These calculated values have been blurred a little, so none is exact

With approximate HSE06, we obtain for the N_O–Li_i center in monoclinic HfO2 in P21/c (remark: some electrons of N_O–Li_i(-2) may be the host's own; some electrons of Li_i(-1) may be the host's own) a binding energy (positive if they attract) (N_O(-1) + Li_i(-1) → N_O–Li_i(-2)) of -0.25 eV.